Read every value below as a machine-learned estimate of what the stated method would give, not as a calculation or measurement. Some random noise has been added.

The work of adhesion (energy per area to part the interface into relaxed surfaces, leaving the impurity where the energy is lower) for Cu (001) deposited over 6.7 atoms/nm² of hydrogen on rhombohedral oxyfluoride-structured YOF (0001) (remark: not checked against measurements), according to ML-r²SCAN, is 0.3 J m-2.
In the ML-r²SCAN description of CoAl (110) bonded to rhombohedral MoB2-structured MoB₂ (101̄4) with a sheet density of 1.1e15 oxygen atoms per cm² in between (remark: not checked against measurements), the relaxed work of separation is 0.67 J m-2.
Property: film-substrate work of separation (including relaxation, with the impurity remaining on the surface where it is more stable); system: an overlayer of Y (0001) on rock salt-structured HfC (001) with 8.4 boron atoms per square nanometre at the buried interface (remark: not checked against measurements); ML-r²SCAN value: 2.3 J m-2.
Modelling the Os (0001)/anti-CdI2-structured Ta₂C (011̄2) stack with chlorine at a dose of 1.2e15 cm^-2 between the layers (remark: this method has passed no lab check, and failed one on pairs that react) with ML-r²SCAN+rVV10, one finds that the relaxed separation energy per unit area is about 0.7 J m-2.
ML-r²SCAN+rVV10 predicts the work of separation (relaxed separated slabs minus the joined interface, per unit area, with the impurity on its preferred side) for an overlayer of Ni (111) on rutile-structured RuO₂ (110) with 2.6 atoms of sulfur per square nanometre at the buried interface (remark: this method has passed no lab check, and failed one on pairs that react) to be 1.3 J m-2.
The ML-r²SCAN prediction for the work of separation of the CuPd (110)/tugarinovite-structured WO₂ (100) interface with 4.5 atoms of carbon per square nanometre (remark: not checked against measurements) is 1.30 J m-2.
The ML-r²SCAN+rVV10 result for the work of separation (relaxed separated slabs minus the joined interface, per unit area, with the impurity on its preferred side) of anti-CdI2-structured Ta₂C (011̄2) coated with TiAl (101), with 0.75 ML of oxygen at the boundary (remark: this method has passed no lab check, and failed one on pairs that react) is 2.6 J m-2.
The ML-r²SCAN+rVV10 functional places the work of separation for the interface between Ta (110) and rock salt-structured BaO (110) containing hydrogen at a dose of 1.4e15 cm^-2 (remark: this method failed a lab check: a work of adhesion's change between two substrates) at about 1.05 J m-2.
The ML-r²SCAN+rVV10 number for the work of separation (relaxed, with the impurity staying on whichever surface gives the lower energy) of a layer of NiAl (110) on a substrate of W5Si3-structured Mo₅Si₃ (101) with 2.9 atoms/nm² of oxygen sandwiched between them (remark: this method has passed no lab check, and failed one on pairs that react) is about 2.6 J m-2.
For a system consisting of β-YF3-structured YF₃ (010) covered first with an amount of boron equivalent to 1.36 ML and then with In (101) (remark: this method failed a lab check: a work of adhesion's change between two substrates), the ML-r²SCAN+rVV10 interfacial work of separation is 0.23 J m-2.
ML-r²SCAN work of separation after relaxation for Rh (001)/rhombohedral trifluoride-structured AlF₃ (101̄0) with hydrogen at 13.3 atoms per nm² between film and substrate (remark: not checked against measurements): 0.1 J m-2.
Here the relaxed work of adhesion for the Ti (0001)/fluorite-structured CaF₂ (111) interface with fluorine at 2/3 monolayer coverage (remark: not checked against measurements) is given by ML-r²SCAN as 0.49 J m-2.
In ML-r²SCAN+rVV10, the impurity-modified work of separation associated with Al (001) deposited over fluorine impurities at 4.2e14 cm⁻² on TiO₂ (110) (rutile type) (remark: this method failed a lab check: a work of adhesion's change between two substrates) is about 1.70 J m-2.
